Values estimated by a neural network for known or invented materials (not simulated directly)

ML-r2SCAN with HSE06 band edges run on calcium titanium oxide (Ca2TiO4) in Pnma, chlorine dopant on an oxygen site, in the growth limit that most favours this defect (remark: further charges may be stable) finished: defect formation energy with E_F halfway between the VBM and CBM = 0.4 eV